Estimates, from a fitted model

# ML-estimated bulk modulus B [GPa]
IrMnP = 186
GeO1.7N0.3 = 85
GdGe2Ni [#71] = 104
Ni6Ti3BaBr2O18 = 115
Pd9Sn9Co5Ba = 123
BRh3 [#63] = 263
Zn8Co5 = 133
Ho4Ge20Au3 [#223] = 88
Re3C = 394
Se2BaCo = 41.9
SrReH9 = 26.5
TmGaSbAs = 72
Zn2CaNaI7 [#227] = 14.6
La3TlSe3 = 57
Y3LaO6 [#2] = 141
InScTiC = 120
CeP5 = 50
K2GeO3 = 47.4
Ag0.9Ge0.1 = 97
CuGaSb2 [#122] = 60
Gd2Ge4N6C = 117
CuGdO3 = 158
Ag2CdC4N4 = 19.8
HgSe0.72S0.28 [F-43m] = 57
GdPd0.1Ni0.9Sb = 92
CuFeLuSrO5 = 122
ErSr2SbO6 = 148
PbNiF4 = 73
Co2Cd2O7 = 132
LiBrO3 = 30.4
YIr4P12 = 182
HoCrS2.85Se0.15 = 96